ML estimates for possibly hypothetical materials.

With ML-r2SCAN meta-GGA, we obtain for Rh8Pd2Si [C2/m] a formation energy with SOC of -0.15 eV per atom.
With ML-r2SCAN meta-GGA, we obtain for Sr2Mg4RhIn3 [P-6m2] an ω<sub>p</sub>,min of 2.93 eV.
Calculations on AlReOCl4 [C2/m] with ML-HSE06 hybrid DFT yield an estimated lowest direct bandgap of 1.63 eV.
With ML-r2SCAN meta-GGA, we obtain for YPO<sub>3</sub> [R3m, No. 160] a sub-gap reflectivity R of 0.071.
Calculations on C<sub>8</sub>F<sub>16</sub>Cl<sub>2</sub>O<sub>2</sub>Ti [C2/c, No. 15] with ML-r2SCAN+rVV10 yield an estimated band gap in the presence of spin-orbit coupling of 3.11 eV.
With ML-r2SCAN meta-GGA, we obtain for ScNi2Al5 [I4/mmm] a visible light transmittance of a 10 nm film of 23.7 %.
Calculations on GeCl4 [P21/c] with ML-r2SCAN + SOC yield a conduction band spin splitting parameter α<sub>c</sub> of 0.0000 eV Å.
With ML-r2SCAN meta-GGA, we obtain for FrTlZrF6 [P312] a m* of holes parallel to the (001) plane of 5.5 m0.
With ML-r2SCAN meta-GGA, we obtain for ZnSr<sub>3</sub>O<sub>4</sub> [C222<sub>1</sub>, No. 20] a Young's modulus E of 121 GPa.
With ML-r2SCAN meta-GGA, we obtain for AlMoGaHf [F-43m, No. 216] a mean ε2 over 800–2500 nm (interband only, no Drude term) of 40.9.
With ML-r2SCAN meta-GGA, we obtain for garnet-type Sc<sub>2</sub>Sr<sub>3</sub>Ge<sub>3</sub>O<sub>12</sub> (temperature: 300 K) a phonon frequency at which cumulative κ<sub>lat</sub> reaches 90% of the total of 144 cm^-1.
With ML-r2SCAN + SOC, we obtain for KInSn2Cl8 [P2/m] a r2SCAN-calculated gap including spin-orbit effects of 2.48 eV.